Approximate values: calculated results with some random noise added.

With approximate HSE06, the three-dimensional migration energy for interstitial tantalum (Ta_i) diffusion in fluorite-type CaF2 (q = +2, unpaired electrons: 1) is 2.9 eV.
With exchange and correlation described by approximate HSE06, the E_b (positive = bound) for E_F at the CBM for the (Ca_Ga–Be_i) defect complex in gallium nitride GaN is about 1.72 eV.
Approximate r²SCAN puts the energy of segregation to the interface from within In0.5Ga0.5P for Cd substituting for Al, Ga or In at the In0.5Al0.5P/In0.5Ga0.5P(001) interface (0.78×10¹⁴ cm⁻²) at 0.02 eV.
For the Ge/Si(111) heterostructure with an interfacial Ge or Si atom replaced by Zn (1.95×10¹⁴ cm⁻²), the approximate r²SCAN transfer energy from bulk Si to bulk Ge is about -0.89 eV.
Entry for the (Si_C–O_i) defect complex in 4H-SiC (P6_3mc): approximate HSE06 E_b (positive = bound) for neutral defects = about 0.95 eV.
Our approximate HSE06 estimate of the max. E_TS over solute jumps for the chlorine–vacancy pair moving on the oxygen sublattice in zircon-type HfSiO4 (q = +1) (remark: At the highest saddle the closed shell isn't the lowest electronic state) is 3.8 eV.
The approximate HSE06 + spin-orbit coupling result for the E_c(In0.0625Al0.4375Ga0.5As0.1875P0.8125) - E_c(Al0.875Ga0.125As0.9375P0.0625) of Al0.875Ga0.125As0.9375P0.0625/In0.0625Al0.4375Ga0.5As0.1875P0.8125 on GaAs(001) is about -0.1 eV.
With approximate HSE06, the energy barrier for migration along [0 0 1] for Ca migration by the interstitial mechanism in SnO2 (P42/mnm, rutile, charge +2) is 0.22 eV.
The short answer is that the approximate r2SCAN+rVV10 with HSE06 band edges E_v(SiH) - E_v(GaS) for the 2D heterostructure GaS/SiH (remark: this method failed a lab check: barrier for holes) is about 1.36 eV.
Turning to the (Ta_Sn–v_O) defect complex in rutile SnO2 (P4_2/mnm), the approximate HSE06 metastable transition level ε(3+/2+) measured down from the CBM amounts to about 0.12 eV.
